Calculated results with some random noise added

Crystal; Case; Theory; Result
4H-SiC; Ge incorporated on the Si sublattice adjacent to P incorporated on the C sublattice; approximate HSE06 hybrid DFT; complex binding energy for (Ge_Si-P_C)^+ from Ge_Si^0 + P_C^+ (positive = bound) -0.32 eV
β-Ga2O3; Mg incorporated on the Ga sublattice adjacent to Mg incorporated on the Ga sublattice; approximate HSE06 hybrid DFT; complex binding energy for neutral pair from neutral constituents (positive = bound) -0.04 eV